All values below are estimates from a machine-learned model of what the named method would give, not calculations or measurements. Some random noise has been added.

For the defect in Ge (Fd-3m) made by adding the Pd_i defect to a vacancy whose nearest neighbours include four N (remark: all defects neutral), the interstitial trapping energy expected from ML-estimated HSE06 is 1.1 eV.
Using ML-estimated r2SCAN, we find that the bulk-to-interface transfer energy (dopant energy at the best interface site minus that in the semiconductor) for a substitutional B atom at the SiGe(001) face beneath a layer of Sc3Si5 (remark: an idealized interface) is -1.3 eV.
The ML-estimated r2SCAN interfacial segregation energy for an interstitial Cr atom at the junction of Tm and SiGe(001) (remark: an idealized interface) is -1.7 eV.
The short answer is that the ML-estimated r2SCAN bulk-to-interface segregation energy for the Na_i defect at the interface of Si(110) with an overlayer of Pt2Si (ThH2 type) (remark: an idealized interface) is -1.2 eV.
The ML-estimated HSE06 result for the association energy (energy released on pairing, with all species neutral) of one Zr atom in an interstitial position directly beside Ti at an interstitial site in bulk 2H-WSe2 is about 1.3 eV.
[ML-estimated r2SCAN] The impurity-modified work of separation for Bi(0001) bonded to NbO(110) (niobium monoxide structure) with B at 0.92 monolayer coverage in between (remark: not checked against measurements) is 0.5 J/m².
For the interfacial segregation energy of the Sn-on-Si substitution at an interface site in the Mo/SiGe(001) stack (remark: an idealized interface), ML-estimated r2SCAN yields about -0.5 eV.
At the ML-estimated r2SCAN level, the relaxed adhesion energy (work per area to split the interface, minimized over which surface keeps the impurity) for Ni(001)/YF3(111) (β-YF3 structure) with H at a dose of 8.4e14 cm^-2 between film and substrate (remark: not checked against measurements) is 0.6 J/m2.
With exchange and correlation described by ML-estimated HSE06, the pair stabilization energy (energy saved by combining two neutral defects into a neutral complex) for Mn on the Zn sublattice with substitutional W on the Zn site as its nearest neighbour in zinc-blende ZnS is about 1.90 eV.
Q: What is the ML-estimated HSE06 neutral-interstitial binding energy for the defect in germanium made by adding an interstitial Zn atom to a vacancy whose nearest neighbours include four Be? A: 2.8 eV.
For a film of Nb(110) on HfO2(210) (polar orthorhombic hafnia structure) with 1.2e15 atoms/cm² of O at the interface (remark: not checked against measurements), we find the ML-estimated r2SCAN relaxed adhesion energy (work per area to split the interface, minimized over which surface keeps the impurity) to be 1.04 J/m².
Q: What is the ML-estimated HSE06 binding energy (neutral pair relative to its separate neutral parts, positive if bound) for a complex of substitutional Mg and Te at a site normally held by Ge at nearest-neighbour separation in germanium? A: 2.6 eV.
Our ML-estimated HSE06 estimate of the defect-pair binding energy for the nearest-neighbour pair of Cl at an interstitial site and substitutional Zn on the Ga site in GaSb (remark: all defects neutral) is 0.8 eV.
Within the ML-estimated r2SCAN+rVV10 approximation, the work of separation for Si-ended caesium chloride-type RuSi(111) coated with Pb(111), with 6.8 atoms of Cl per square nanometre at the boundary (remark: this method has passed no lab check, and failed one on pairs that react) takes the value 0.47 J/m².
The table lists the ML-estimated HSE06 binding energy for C at a site normally held by P adjacent to substitutional Ru on the Ga site in GaP (remark: all defects neutral) as 0.5 eV.
The ML-estimated r2SCAN number for the segregation energy (minimum dopant energy over interface sites minus its energy within the semiconductor) of one C atom in an interstitial position at the junction of YIn and Ge(110) (remark: an idealized interface) is -2.60 eV.
For substitutional Be on the Mo site directly beside Si substituting for S in bulk 2H-MoS2, the ML-estimated HSE06 pair binding energy (neutral charge states, negative if unbound) is about 1.3 eV.
